Surrogate-model predictions

Formula, Method, Remark, Work of separation [J/m²]
CrO₂(101) with an Ag(110) overlayer, estimated r2SCAN+rVV10, -, 1.57
SiTe₂(011̄1) with a Ti₂O₃(011̄2) overlayer, estimated r2SCAN+rVV10, -, 0.99
ZnO(101̄0) with a Zr₂Si(101) overlayer, estimated r2SCAN+rVV10, this method failed a lab check: work of separation, 2.49
Cu(001) on ZrO2(111) (baddeleyite structure), estimated r2SCAN+rVV10, this method failed a lab check: a work of adhesion's change between two substrates, 1.04
interface between Sr(111) and MoN-terminated MoN(112̄0) (δ-MoN type), estimated r2SCAN+rVV10, "this method has passed no lab check, and failed one on pairs that react", 1.98
ZnO(0001)B with a Tm₂O₂S(0001) overlayer, estimated r2SCAN+rVV10, -, 1.69
Cmc21 HfGeTe4(010) on P-4m2 InGaP2(100) [zincblende (110)], estimated r2SCAN+rVV10, -, 0.41
Li(100) with a TaTe₂(201̄) overlayer, estimated r2SCAN+rVV10, -, 1.58
Pm-3m MgAg(100) on P6/mmm LaZn5(10-10), estimated r2SCAN+rVV10, -, 2.26
Cs₂PtCl₆(111) with a Mo₂C(101) overlayer, estimated r2SCAN+rVV10, this method failed a lab check: work of separation, 1.53
P6222 NbGe2(10-10) on C2/m Ni3Sn4(20-1), estimated r2SCAN+rVV10, -, 2.4
Co₂FeGa(100) with a Sn(110) overlayer, estimated r2SCAN+rVV10, -, 2.85
Pnma CaTiO3(010) on R-3m Bi2Te3(0001), estimated r2SCAN+rVV10, -, 0.37
SrCu₂O₂(100) with a Zr(0001) overlayer, estimated r2SCAN+rVV10, this method failed a lab check: work of separation, 2.38
interface between Ce(001) and Ta₂B(101) (CuAl2 type), estimated r2SCAN+rVV10, "this method has passed no lab check, and failed one on pairs that react", 3.43
Mg₂GeO₄(111) with a Ba₅Nb₄O₁₅(0001) overlayer, estimated r2SCAN+rVV10, -, 1.96